Task: estimate the ML-DFT (r2SCAN) result for monoclinic Ni6CoMo2 (#12).
Answer: plasma energy 2.68 eV

Q: What does ML-DFT (r2SCAN) give for orthorhombic GaPtEr (#62)?
A: The plasma energy is 4.21 eV.

Q: What does ML-DFT (r2SCAN) give for orthorhombic Sn7Pt9Sc5 (#65)?
A: The plasma energy is 2.85 eV.

Q: What does ML-r2SCAN+rVV10 give for orthorhombic Ag2Tl2Te5 (#63)?
A: The plasma energy is 2.80 eV.

Task: estimate the ML-DFT (r2SCAN) result for tetragonal Pt2PrB2C (#139).
Answer: plasma energy 5.09 eV

Q: What does ML-DFT (r2SCAN) give for hexagonal GaAgTi4C2 (#194)?
A: The plasma energy is 3.34 eV.

Q: What does ML-DFT (r2SCAN) give for orthorhombic Zn5In5Ba2 (#38)?
A: The plasma energy is 3.64 eV.

Q: What does ML-DFT (r2SCAN) give for tetragonal Al4Pt3MnLa2 (#115)?
A: The plasma energy is 2.98 eV.

Q: What does ML-DFT (r2SCAN) give for monoclinic Rh12Pt4Hg21Zn7Ba12 (#11)?
A: The plasma energy is 2.13 eV.

Q: What does ML-DFT (r2SCAN) give for Ta2CN (P63/mmc)?
A: The plasma energy is 5.36 eV.

Task: estimate the ML-DFT (r2SCAN) result for orthorhombic Zn2Ir8Fe (#71).
Answer: plasma energy 3.01 eV

Task: estimate the ML-r2SCAN+rVV10 result for CrAg2BiTe6Pd (P1).
Answer: plasma energy 2.26 eV

Task: estimate the ML-r2SCAN, from the Fermi surface result for tetragonal Pt6CuCoTiHf4 (#121).
Answer: mean plasma frequency 3.15 eV

Q: What does ML-DFT (r2SCAN) give for orthorhombic Ti3Ag2TeO6 (#38)?
A: The plasma energy is 1.92 eV.

Q: What does ML-DFT (r2SCAN) give for trigonal Zn4Pt2Mg3 (#164)?
A: The plasma energy is 6.66 eV.

Q: What does ML-DFT (r2SCAN) give for Ca4IrGa (P4/mmm)?
A: The plasma energy is 2.94 eV.

Task: estimate the ML-DFT (r2SCAN) result for orthorhombic IrRu2Re (#63).
Answer: plasma energy 5.54 eV

Q: What does ML-DFT (r2SCAN) give for Sr2Mg9U3Ni25Sb (P21/m)?
A: The plasma energy is 1.69 eV.

Task: estimate the ML-DFT (r2SCAN) result for Sc3In (Pm-3m).
Answer: plasma energy 2.85 eV

Q: What does ML-DFT (r2SCAN) give for cubic Li4MnTe8Rh3 (#223)?
A: The plasma energy is 2.06 eV.

Task: estimate the ML-DFT (r2SCAN) result for cubic Os2Gd2O7 (#227).
Answer: plasma energy 1.36 eV

Q: What does ML-DFT (r2SCAN) give for Sr2Rh3Sn4 (Fmmm)?
A: The plasma energy is 3.14 eV.

Task: estimate the ML-DFT (r2SCAN) result for tetragonal GaCu2Zr2 (#127).
Answer: plasma energy 3.12 eV

Task: estimate the ML-DFT (r2SCAN) result for tetragonal RuZnCaB2 (#119).
Answer: plasma energy 3.02 eV

Task: estimate the ML-DFT (r2SCAN) result for hexagonal Ni7B3 (#186).
Answer: r2SCAN plasma frequency 3.00 eV

Q: What does ML-DFT (r2SCAN) give for monoclinic GaIn2CaO (#12)?
A: The plasma energy is 4.34 eV.

Task: estimate the ML-DFT (r2SCAN) result for HfCrIn5 (P4/mmm).
Answer: plasma energy 4.30 eV

Task: estimate the ML-DFT (r2SCAN) result for cubic CrNi3S4 (#215).
Answer: plasma energy 1.65 eV

Q: What does ML-DFT (r2SCAN) give for orthorhombic Ir4TiBa5 (#61)?
A: The plasma energy is 1.85 eV.

Task: estimate the ML-DFT (r2SCAN) result for rhombohedral Ir3MnCa2 (#166).
Answer: plasma energy 3.22 eV

Task: estimate the ML-r2SCAN+rVV10 result for cubic ZnCdAu2 (#225).
Answer: plasma energy 9.18 eV

Task: estimate the ML-DFT (r2SCAN) result for tetragonal NiCoVB2 (#119).
Answer: plasma energy 4.41 eV